Q: What does ML-r2SCAN give for Ca2Pd9Au intermetallic (#123)?
A: The largest principal value of ω_p is 3.99 eV.

Task: estimate the ML-r2SCAN result for Sr8MnZn2Pd10 intermetallic (#65).
Answer: largest principal value of ω_p 3.06 eV

Q: What does ML-r2SCAN give for Sc8NSe3S4 (#166)?
A: The largest principal value of ω_p is 2.97 eV.

Task: estimate the ML-r2SCAN result for BaNi2Ir intermetallic (#166).
Answer: largest principal value of ω_p 3.31 eV

Task: estimate the ML-r2SCAN+U result for the barium rhodium gold oxide Ba6RhAu2O (#14).
Answer: largest principal value of ω_p 1.84 eV

Q: What does ML-r2SCAN give for the strontium lanthanum gold silicide SrLaAuSi3 (#69)?
A: The largest principal value of ω_p is 3.27 eV.

Task: estimate the ML-r2SCAN result for LuMn5Si3C2 (#194).
Answer: largest principal value of ω_p 2.35 eV

Task: estimate the ML-r2SCAN+rVV10 result for In7HfS12 (Pnnm).
Answer: largest principal value of ω_p 1.87 eV

Task: estimate the ML-r2SCAN result for the calcium rhodium arsenide CaRh4As2 (#136).
Answer: largest principal value of ω_p 5.42 eV

Q: What does ML-r2SCAN give for LaPd4Cu (Cmmm)?
A: The largest principal value of ω_p is 4.49 eV.

Task: estimate the ML-r2SCAN result for the yttrium indium molybdenum nitride Y3InMo3N3 (#63).
Answer: largest principal value of ω_p 3.56 eV

Q: What does ML-r2SCAN give for the barium palladium indium germanide Ba2Pd3InGe4 (#115)?
A: The largest principal value of ω_p is 4.85 eV.

Task: estimate the ML-r2SCAN result for La3Sc2Au3In intermetallic (#38).
Answer: largest principal value of ω_p 3.36 eV

Q: What does ML-r2SCAN give for FeNiAu intermetallic (#107)?
A: The largest principal value of ω_p is 6.70 eV.

Q: What does ML-r2SCAN give for ZrSn2 intermetallic (#70)?
A: The largest principal value of ω_p is 5.07 eV.

Q: What does ML-r2SCAN give for the uranium cobalt germanide UCo2Ge2 (#12)?
A: The largest principal value of ω_p is 2.69 eV.

Q: What does ML-r2SCAN give for the chromium carbide Cr3C2 (#167)?
A: The largest principal value of ω_p is 2.43 eV.

Task: estimate the ML-r2SCAN result for Nb2MnAl3 intermetallic (#59).
Answer: largest principal value of ω_p 2.28 eV

Q: What does ML-r2SCAN give for ordered Sc2Ga0.5Al0.5N (#187)?
A: The largest principal value of ω_p is 4.85 eV.

Task: estimate the ML-r2SCAN result for the magnesium niobium gallium carbide Mg2Nb4Ga3C3 (#15).
Answer: largest principal value of ω_p 3.70 eV

Q: What does ML-r2SCAN give for the platinum magnesium arsenide Pt5Mg2As (#55)?
A: The largest principal value of ω_p is 3.66 eV.

Task: estimate the ML-r2SCAN+rVV10 result for Cs3Tm5Zn3Bi6As3 (I4/mmm).
Answer: largest principal value of ω_p 3.38 eV

Task: estimate the ML-r2SCAN result for the praseodymium copper germanide Pr2Cu2Ge3 (#63).
Answer: largest principal value of ω_p 3.03 eV

Task: estimate the ML-r2SCAN result for BaAu11Be (C2/m).
Answer: largest principal value of ω_p 5.15 eV